# Approximate values from a learned model for materials that may not exist (not simulated directly)

Calculations on cubic NaFeCr₄S₈ in F4̄3m with ML-r2SCAN+U and HSE06 yield a high-frequency dielectric constant ε∞ of 8.
Calculations on the (210) surface of ZnSiAs2 in I212121 with ML-r2SCAN+rVV10 yield a valence band maximum below the vacuum level of 5.3 eV.
With ML-r2SCAN+rVV10, we obtain for the (001) surface of CdC6H9Cl9·3H2O in Cc a γ_surf of 0.1 J/m^2.
Calculations on an Al(111)/scheelite-type LiYF₄(101) stack with ML-r2SCAN+rVV10 with HSE06 band edges yield an electron Schottky barrier of 3.2 eV.
With ML-r2SCAN+D3, we obtain for melt-quenched amorphous Ge₁₄Se₆₁Si₂₅ (remark: a learned potential made the glass) an E_form of -0.3 eV/atom.
With ML-r2SCAN+rVV10 with HSE06 band edges, we obtain for nitrogen on the sulfur site in orthorhombic InGaS₃ in Cmc2₁ (remark: further charges may be stable) a (0/-1) defect level above the top of the valence band of 0.8 eV.
With ML-r2SCAN, we obtain for Ba6ZnCr2 in Immm an estimated bandgap energy of 0.0 eV.
Calculations on ScNiGa₂/AlGaN₂(0001̄) with ML-r2SCAN with HSE06 band edges (remark: this method failed a lab check) yield an electron Schottky barrier of 1.9 eV.
Calculations on orthorhombic Pa₂AlAu₃ in Imm2 with ML-r2SCAN yield a bulk modulus B0 of 127 GPa.
Calculations on the HfTe₂/WS₂ monolayer contact with ML-r2SCAN+rVV10 yield an unrelaxed W_sep of 0.3 J/m^2.
Calculations on phosphorus on the sulfur site in kesterite Ag₂ZnSiS₄ (in the growth that favours it most) with ML-r2SCAN with HSE06 band edges (remark: further charges may be stable) yield a formation energy for EF in the middle of the band gap of 1.1 eV.
With ML-r2SCAN, we obtain for the (011̄5) rhombohedral In₂PtMg₃ surface in R3̄m an E_vac − EF of 3.8 eV.